Surrogate-model predictions for known or invented materials (not simulated directly).

ML-r2SCAN+rVV10 run on Al2O3–La2O3–Y2O3–HfO2 glass (37.7 mol% Al2O3, 34.9 mol% La2O3, 16 mol% Y2O3, 11.3 mol% HfO2) (remark: a learned potential made the glass) finished: mass per unit volume = 5.26 g/cm^3
ML-r2SCAN+rVV10 run on amorphous P55Co45 oxynitride with 11% N (remark: a learned potential made the glass) finished: mass per unit volume = 3.51 g/cm^3
ML-r2SCAN+rVV10 run on amorphous Ga61Y39 oxynitride with 5% N (remark: a learned potential made the glass) finished: mass per unit volume = 5.19 g/cm^3
ML-r2SCAN+rVV10 run on amorphous Fe38Mg34Ta28 oxide (remark: a learned potential made the glass) finished: mass per unit volume = 5.88 g/cm^3
ML-r2SCAN+rVV10 run on amorphous Se37Hf35Al28 oxynitride with 50% N (remark: a learned potential made the glass) finished: mass per unit volume = 6.41 g/cm^3
ML-r2SCAN+rVV10 run on Hf0.46La0.41Si0.13O1.37N0.28 glass (remark: a learned potential made the glass) finished: mass per unit volume = 7.33 g/cm^3
ML-DFT (r2SCAN) run on glassy W80Nb11Ni9 (at.%) (remark: a learned potential made the glass) finished: mass per unit volume = 16.38 g/cm^3
ML-r2SCAN+rVV10 run on In2O3–Nb2O5–ZnO–SnO2 glass (26.5 mol% In2O3, 20.6 mol% Nb2O5, 39.7 mol% ZnO, 13.2 mol% SnO2) (remark: a learned potential made the glass) finished: mass per unit volume = 5.96 g/cm^3
ML-r2SCAN+rVV10 run on Si0.53Y0.27B0.2O1.47N0.2 glass (remark: a learned potential made the glass) finished: mass per unit volume = 3.23 g/cm^3
ML-r2SCAN+rVV10 run on Si0.49Sr0.37Zr0.14O1.21N0.28 glass (remark: a learned potential made the glass) finished: mass per unit volume = 3.79 g/cm^3
ML-r2SCAN+rVV10 run on Zr0.6Al0.33Ca0.07O0.86N0.6 glass (remark: a learned potential made the glass) finished: mass per unit volume = 4.69 g/cm^3
ML-r2SCAN+rVV10 run on Sc0.83Al0.17O0.77N0.49 glass (remark: a learned potential made the glass) finished: mass per unit volume = 3.72 g/cm^3
ML-r2SCAN+rVV10 run on amorphous H39Mg39Hf22 oxide (remark: a learned potential made the glass) finished: mass per unit volume = 5.23 g/cm^3
ML-r2SCAN+rVV10 run on Hf0.41Zr0.36Y0.14Mg0.09O0.86N0.65 glass (remark: a learned potential made the glass) finished: mass per unit volume = 7.18 g/cm^3
ML-r2SCAN+rVV10 run on amorphous Hf60Ba18Si15Ti7 oxide (remark: a learned potential made the glass) finished: mass per unit volume = 7.06 g/cm^3
ML-r2SCAN+rVV10 run on Ge39As49Se12 glass (at.%) (remark: a learned potential made the glass) finished: mass per unit volume = 4.97 g/cm^3